The numbers that follow are not calculations or measurements: all are machine-learned estimates of what the specified method would give. Some random noise has been added.

Note on Vac(As)-Sb(Al) in aluminum arsenide: Eb (energy cost of separating the pair) for neutral pair from neutral constituents with ML-HSE06 is about 2.4 eV.
We report the ML-HSE06 complex binding energy (neutral pair from neutral constituents, > 0 is attractive) for a vacancy of O next to interstitial O in rutile GeO2 (P42/mnm) as 7.1 eV.
At the ML-HSE06 level, the complex binding energy (positive = bound) for neutral pair from neutral constituents for a Si_Hf-Au_i pair in ordered Hf0.5Zr0.5O2 (Pc, No. 7, alloy with ordered site occupancy) is 2.42 eV.
[ML-HSE06] The E_bind (neutral defects, > 0 is attractive) for a pair made of substitutional nitrogen on the arsenic site and a gallium vacancy defect (N_As–Vac_Ga) in CuAu-I ordered In0.5Ga0.5As (P-4m2, no. 115, ordered alloy) is about 0.72 eV.
The ML-HSE06 functional places the pairing energy (positive if bound) for neutral pair from neutral constituents for calcium replacing zinc neighboring a zinc interstitial (Ca$_{Zn}$–Zn$_{i}$) in zinc-blende ZnS at 0.4 eV.
